Compound  Symmetry  Method  Interband contribution to ε<sub>2</sub> at 0.75 eV
AlAu<sub>4</sub>Pd  No. 115  ML-r2SCAN  47.0
SnZnRh<sub>3</sub>Ca  No. 187  ML-r2SCAN  45.1
Sr2MgMnZn2  Pmm2  ML-r2SCAN  46.5
Ir<sub>8</sub>Ra<sub>9</sub>Ba<sub>3</sub>O<sub>28</sub>  No. 107  ML-r2SCAN  4.82
AgZr<sub>2</sub>Ge<sub>3</sub>  No. 8  ML-r2SCAN  41.2
SnGaRh<sub>2</sub>Y  No. 129  ML-r2SCAN  45.6
NiFe<sub>3</sub>MnSc<sub>7</sub>  No. 199  ML-r2SCAN  44.4
Ge2 Sm1 Tc2  I4/mmm  ML-r2SCAN  35.8
NiCo<sub>6</sub>Ti<sub>5</sub>  No. 71  ML-r2SCAN  32.3
Dy1 Ir2 Si2  I4/mmm  ML-r2SCAN  24.7
RhRu<sub>2</sub>Sc<sub>3</sub>Ge<sub>3</sub>  No. 189  ML-r2SCAN  19.7
In<sub>2</sub>Ni<sub>3</sub>Ti<sub>2</sub>  No. 166  ML-r2SCAN  37.0
Cu<sub>8</sub>P  No. 178  ML-r2SCAN  69
AlGaP  No. 11  ML-r2SCAN  5.2
Sn<sub>4</sub>Ir<sub>2</sub>Cs<sub>3</sub>  No. 12  ML-r2SCAN  13.9
Sr2Hf5Mg3Al20Rh10  R3  ML-r2SCAN  40.1